crystal, symmetry, functional, effective mass of holes [m0]
RbCrC2Br6, "R-3, #148", ML-r²SCAN+U, 5